A fitted model's guesses (not calculations):

At the ML-DFT-r2SCAN level, Ca5In2 (R-3m) shows an Im ε_inter at ħω = 0.75 eV of 27.5.
According to ML-DFT-r2SCAN, WRuMn (Cmcm) has an Im ε_inter at ħω = 0.75 eV of 59.